These calculated values have been blurred a little, so none is exact

| Formula | Space group | System | Functional | Remark | Result |
|---|---|---|---|---|---|
| wurtzite GaN | - | complex of a vacant nitrogen site and calcium substituting for gallium | approximate DFT-HSE06 | - | binding energy (positive if they attract) (between neutral defects) 4.14 eV |
| monoclinic HfO2 | P2_1/c | complex of zirconium substituting for hafnium and lutetium substituting for hafnium | approximate DFT-HSE06 | - | binding energy (positive if they attract) (Lu_Hf(+1) + Zr_Hf(0) → Lu_Hf–Zr_Hf(+1)) -0.32 eV |
| monoclinic HfZrO4 (hafnium zirconium oxide) | Pc | complex of a vacant oxygen site and silicon substituting for hafnium, ordered arrangement of the alloy atoms | approximate DFT-HSE06 | - | binding energy (positive if they attract) (Si_Hf(-1) + v_O(0) → Si_Hf–v_O(-1)) 1.05 eV |
| BN | F-43m | Mg on B's site next to a vacancy of N | approximate DFT-HSE06 | v_N can rearrange into a lower defect | binding energy (positive if they attract) (Mg_B(0) + v_N(+2) → Mg_B–v_N(+2)) 3.72 eV |
| alpha-quartz O2Si | - | complex of magnesium substituting for silicon and arsenic substituting for silicon | approximate DFT-HSE06 | the host may rearrange around As_Si–Mg_Si(+2); the host may rearrange around Mg_Si(+1); a lower state of Mg_Si(+1) may be missing | binding energy (positive if they attract) (As_Si(+1) + Mg_Si(+1) → As_Si–Mg_Si(+2)) 0.39 eV |
| beta-Ga2O3 | C2/m | complex of lithium substituting for gallium and fluorine substituting for oxygen | approximate DFT-HSE06 | - | binding energy (positive if they attract) (F_O(+1) + Li_Ga(+1) → F_O–Li_Ga(+2)) 0.79 eV |
| theta-Al2O3 | - | complex of an interstitial hydrogen atom and a vacant oxygen site | approximate DFT-HSE06 | - | binding energy (positive if they attract) (between neutral defects) 1.6 eV |